Neural-network predictions for known or invented materials (not first-principles results):

ML-DFT-r2SCAN run on CrGeTe3 (Cmc21) finished: elastic constant C66 = 20.7 GPa
ML-DFT-r2SCAN run on tetragonal MgPt2Ga (P4/mmm, tetragonal) finished: elastic constant C66 = 86.7 GPa
ML-DFT-r2SCAN run on Zr3C2O (C2/m) finished: elastic constant C66 = 153.7 GPa
ML-DFT-r2SCAN run on Ti2Al5Zn2Cu6Rh (P21/m) finished: elastic constant C66 = 69.8 GPa
ML-DFT-r2SCAN run on tetragonal Hf4OsAs (P4/mcc, tetragonal) finished: elastic constant C66 = 53.4 GPa
ML-r2SCAN+U run on monoclinic Sr4FeO5 (C2/c, monoclinic) finished: elastic constant C66 = 51.9 GPa
ML-DFT-r2SCAN run on tetragonal ScRuV5 (I-42m, tetragonal) finished: elastic constant C66 = 52.2 GPa
ML-DFT-r2SCAN run on orthorhombic Sr3Mg4Ga4 (Immm, orthorhombic) finished: elastic constant C66 = 37.5 GPa
ML-DFT-r2SCAN run on orthorhombic ZnMg3SiN4 (Amm2, orthorhombic) finished: elastic constant C66 = 95.1 GPa
ML-DFT-r2SCAN run on orthorhombic Mg5GaIn (Pnma, orthorhombic) finished: elastic constant C66 = 23.2 GPa
ML-r2SCAN+U run on monoclinic Sr2YLiO6 (P21/c, monoclinic) finished: elastic constant C66 = 48.4 GPa
ML-r2SCAN+rVV10 run on monoclinic NaAcGeS4 (P21/m, monoclinic) finished: elastic constant C66 = 11.6 GPa
ML-DFT-r2SCAN run on tetragonal SrSc5Ag4 (P4/mmm, tetragonal) finished: elastic constant C66 = 34.6 GPa
ML-DFT-r2SCAN run on triclinic Fe7Co4Sn (P-1, triclinic) finished: elastic constant C66 = 109.2 GPa
ML-DFT-r2SCAN run on orthorhombic RbNiNpS3 (Cmcm, orthorhombic) finished: elastic constant C66 = 20.9 GPa
ML-DFT-r2SCAN run on tetragonal VCrGeOs2Pt6 (P4/mmm, tetragonal) finished: elastic constant C66 = 132.4 GPa
ML-DFT-r2SCAN run on monoclinic Ba2HgIn3 (Cm, monoclinic) finished: elastic constant C66 = 23.5 GPa
ML-DFT-r2SCAN run on tetragonal ScRhAu (I4mm, tetragonal) finished: elastic constant C66 = 80.7 GPa
ML-r2SCAN+rVV10 run on monoclinic Ag6Se7 (P21/m, monoclinic) finished: elastic constant C66 = 11.2 GPa
ML-DFT-r2SCAN run on tetragonal Ta3RhCo2 (P4/mmm, tetragonal) finished: elastic constant C66 = 72.2 GPa
ML-DFT-r2SCAN run on Sc9HfAg2 (P4/mmm) finished: elastic constant C66 = 41.7 GPa
ML-DFT-r2SCAN run on tetragonal La5CuRh4 (P4/mmm, tetragonal) finished: elastic constant C66 = 14.4 GPa
ML-DFT-r2SCAN run on TiNi4As2 (P42/mnm) finished: elastic constant C66 = 67.3 GPa
ML-DFT-r2SCAN run on orthorhombic VCu8Pt6Rh8 (Amm2, orthorhombic) finished: elastic constant C66 = 109.5 GPa
ML-DFT-r2SCAN run on tetragonal BaSc2IrZn (P4/mmm, tetragonal) finished: elastic constant C66 = 22.5 GPa
ML-DFT-r2SCAN run on orthorhombic Ca3Pd2Pt (Cmmm, orthorhombic) finished: elastic constant C66 = 20.2 GPa
ML-r2SCAN+rVV10 run on tetragonal Y4SnBi2 (I-42d, tetragonal) finished: elastic constant C66 = 31.7 GPa
ML-DFT-r2SCAN run on Y2RhCaTi (C2/m) finished: elastic constant C66 = 21.6 GPa
ML-DFT-r2SCAN run on Y2RhLaSn (C2/m) finished: elastic constant C66 = 29.4 GPa
ML-DFT-r2SCAN run on monoclinic Ca2ScZrO6 (P21/c, monoclinic) finished: elastic constant C66 = 69.4 GPa
ML-r2SCAN+rVV10 run on monoclinic Ge2AsTe4 (C2/m, monoclinic) finished: elastic constant C66 = 20.1 GPa
ML-DFT-r2SCAN run on YIrGe3 (Cmmm) finished: elastic constant C66 = 50.0 GPa